ML-DD-RSH-CAM gives niobium at the hafnium position in SrHfO3 (space group No. 62) (remark: further charges may be stable) an E(−1/0) - E_VBM of 5.50 eV.

ML-r2SCAN with HSE06 band edges predicts that Fe on Ce's site in CeHf3O8 (space group P1) (remark: further charges may be stable) has an E(−1/0) - E_VBM of 1.38 eV.

ML-DD-RSH-CAM gives a missing sodium atom in Na2CaSi5O12 (space group No. 13) (remark: further charges may be stable) an E(−1/0) - E_VBM of 2.63 eV.

ML-HSE06 hybrid DFT predicts that a lanthanum self-interstitial in LaScO3 (space group No. 62) (remark: further charges may be stable) has an E(−1/0) - E_VBM of 5.20 eV.

ML-DD-RSH-CAM predicts that As on S's site in NbS3 (space group P-1) (remark: further charges may be stable) has an E(−1/0) - E_VBM of 0.95 eV.

ML-r2SCAN with HSE06 band edges gives a missing selenium atom in LiInSeS (space group No. 160) (remark: further charges may be stable) an E(−1/0) - E_VBM of 1.92 eV.

ML-HSE06 hybrid DFT predicts that arsenic at the tellurium position in KNaTe (space group No. 62) (remark: further charges may be stable) has an E(−1/0) - E_VBM of 1.45 eV.

ML-HSE06 hybrid DFT predicts that a missing carbon atom in C38H32As2 (space group No. 5) (remark: further charges may be stable) has an E(−1/0) - E_VBM of 3.56 eV.

ML-HSE06 hybrid DFT gives germanium at the arsenic position in AlAsO4 (space group No. 152) (remark: further charges may be stable) an E(−1/0) - E_VBM of 1.88 eV.

ML-DD-RSH-CAM gives a missing chlorine atom in ErCl3 (space group No. 176) (remark: further charges may be stable; 4f levels left out) an E(−1/0) - E_VBM of 6.33 eV.

ML-HSE06 hybrid DFT gives lithium at the magnesium position in Mg4TeSe3 (space group No. 160) (remark: further charges may be stable) an E(−1/0) - E_VBM of 0.41 eV.

ML-r2SCAN meta-GGA gives chromium at the silicon position in CSiO4 (space group No. 141) (remark: further charges may be stable) an E(−1/0) - E_VBM of 3.50 eV.

ML-r2SCAN with HSE06 band edges gives a substitutional nitrogen atom in Ge (space group No. 194) (remark: further charges may be stable) an E(−1/0) - E_VBM of 0.13 eV.

ML-HSE06 hybrid DFT predicts that nitrogen at the sulfur position in Hf2ZrS6 (space group No. 12) (remark: further charges may be stable) has an E(−1/0) - E_VBM of 0.02 eV.

ML-r2SCAN with HSE06 band edges gives lithium at the magnesium position in Ag2MgGeS4 (space group No. 82) (remark: further charges may be stable) an E(−1/0) - E_VBM of 0.32 eV.

ML-r2SCAN+rVV10 with HSE06 band edges gives selenium at the antimony position in Ga4Sb3As (space group No. 121) (remark: further charges may be stable) an E(−1/0) - E_VBM of 1.01 eV.

ML-r2SCAN+rVV10 with HSE06 band edges gives a germanium self-interstitial in GeS2 (space group No. 14) (remark: further charges may be stable) an E(−1/0) - E_VBM of 2.62 eV.

ML-r2SCAN with HSE06 band edges predicts that N on O's site in Ca3IrO6 (space group R-3) (remark: further charges may be stable) has an E(−1/0) - E_VBM of 1.67 eV.

ML-DD-RSH-CAM gives lead at the bismuth position in Bi2OSe2 (space group No. 166) (remark: further charges may be stable) an E(−1/0) - E_VBM of 0.00 eV.

ML-HSE06 hybrid DFT predicts that P on Se's site in AgCd2InSe4 (space group I-42m) (remark: further charges may be stable) has an E(−1/0) - E_VBM of 0.53 eV.

ML-DD-RSH-CAM gives H vacancy in C4H5AgO2 (space group P21/c) (remark: further charges may be stable) an E(−1/0) - E_VBM of 4.11 eV.

ML-r2SCAN with HSE06 band edges gives a missing gold atom in BaAu2O4 (space group No. 88) (remark: further charges may be stable) an E(−1/0) - E_VBM of 1.65 eV.

ML-HSE06 hybrid DFT predicts that boron at the silicon position in SiO2 (space group No. 15) (remark: further charges may be stable) has an E(−1/0) - E_VBM of 1.79 eV.

ML-HSE06 hybrid DFT gives germanium at the antimony position in Li3Sb (space group No. 194) (remark: further charges may be stable) an E(−1/0) - E_VBM of 0.24 eV.

ML-HSE06 hybrid DFT predicts that a missing sodium atom in SrNa2Se2 (space group No. 62) (remark: further charges may be stable) has an E(−1/0) - E_VBM of 0.50 eV.

ML-HSE06 hybrid DFT gives antisite lead on the potassium sublattice in K2PbOTe (space group No. 2) (remark: further charges may be stable) an E(−1/0) - E_VBM of 1.91 eV.

ML-r2SCAN+rVV10 with HSE06 band edges gives Se on Cl's site in CsNb4Cl11 (space group Pmma) (remark: further charges may be stable) an E(−1/0) - E_VBM of 0.89 eV.

ML-r2SCAN+rVV10 with HSE06 band edges predicts that Mg on Al's site in Ca3Al5TlAs8 (space group C2/c) (remark: further charges may be stable) has an E(−1/0) - E_VBM of 0.02 eV.

ML-DD-RSH-CAM gives F vacancy in NiClF (space group P4/nmm) (remark: further charges may be stable) an E(−1/0) - E_VBM of 5.17 eV.

ML-r2SCAN+rVV10 with HSE06 band edges predicts that a missing oxygen atom in Cu2WO4 (space group No. 121) (remark: further charges may be stable) has an E(−1/0) - E_VBM of 1.84 eV.

ML-DD-RSH-CAM gives As vacancy in MgBeSn2As4 (space group I-4) (remark: further charges may be stable) an E(−1/0) - E_VBM of 0.67 eV.

ML-r2SCAN+rVV10 with HSE06 band edges gives an oxygen self-interstitial in C12H10Li2O6 (space group No. 1) (remark: further charges may be stable) an E(−1/0) - E_VBM of 2.56 eV.